# Learned estimates of DFT results

We ran ML-r2SCAN+U on MnIn2O4 in I41/amd (for T = 300 K) and found that its isotopically pure lattice thermal conductivity is 15 W/(m K).
We ran ML-r2SCAN+U on La16CuNi7O32 in P-1 (at 300 K) and found that its isotopically pure lattice thermal conductivity is 2.6 W/(m K).
We ran ML-r2SCAN+rVV10 on ordered CdPbTe0.5Se1.5 in C2 (for T = 300 K) and found that its isotopically pure lattice thermal conductivity is 0.7 W/(m K).
We ran ML-r2SCAN on Ba6PmAlSi2O13 in P1 and found that its mean lattice thermal conductivity with one isotope of each element at 300 K by the Boltzmann equation in r2SCAN is 1.0 W/(m K).
When Lu4HfZr2O12 in Pmmn is calculated with ML-r2SCAN, the mean lattice thermal conductivity with one isotope of each element at 300 K by the Boltzmann equation in r2SCAN is 9 W/(m K).
We ran ML-r2SCAN on Sr4Mn6SnO15 in Fdd2 (temperature: 300) and found that its mean lattice thermal conductivity with one isotope of each element at 300 K by the Boltzmann equation in r2SCAN is 3.0 W/(m K).
We ran ML-r2SCAN+rVV10 on LiScTlBiSe4 in P21/m (for T = 300 K) and found that its isotopically pure lattice thermal conductivity is 1.0 W/(m K).
When LiBaAl3N4 in P42/m is calculated with ML-r2SCAN, the mean lattice thermal conductivity with one isotope of each element at 300 K by the Boltzmann equation in r2SCAN is 9 W/(m K).
When Ca2LaAgI8 in P4/mmm (temperature: 300) is calculated with ML-r2SCAN, the mean lattice thermal conductivity with one isotope of each element at 300 K by the Boltzmann equation in r2SCAN is 0.5 W/(m K).
When Cs2PtSe2 in Immm (at 300 K) is calculated with ML-r2SCAN+rVV10, the isotopically pure lattice thermal conductivity is 2.4 W/(m K).
When Al2SnO4 in P42/mbc (at 300 K) is calculated with ML-r2SCAN, the isotopically pure lattice thermal conductivity is 7 W/(m K).
We ran ML-r2SCAN on YB3O6 in Ibam (temperature: 300) and found that its mean lattice thermal conductivity with one isotope of each element at 300 K by the Boltzmann equation in r2SCAN is 7 W/(m K).
When Rb2ZnSnHgTe6 in Pm (temperature: 300) is calculated with ML-r2SCAN+rVV10, the mean lattice thermal conductivity with one isotope of each element at 300 K by the Boltzmann equation in r2SCAN is 0.28 W/(m K).
When Sc2TeO6 in I4132 (temperature: 300) is calculated with ML-r2SCAN, the mean lattice thermal conductivity with one isotope of each element at 300 K by the Boltzmann equation in r2SCAN is 8 W/(m K).
When HoLuO3 in Pnma (for T = 300 K) is calculated with ML-r2SCAN, the isotopically pure lattice thermal conductivity is 1.8 W/(m K).
We ran ML-r2SCAN+rVV10 on Al3In3Ge20P6 in Pmm2 (at 300 K) and found that its isotopically pure lattice thermal conductivity is 14 W/(m K).